# Learned estimates of DFT results for possibly hypothetical materials

Calculations on Ni3B(010) [Pnma] on a MgSiAs2(110) [I-42d] substrate, fit 2 with ML-r2SCAN+rVV10 (remark: this method failed a lab check) yield a work of separation of 3.2 J m⁻².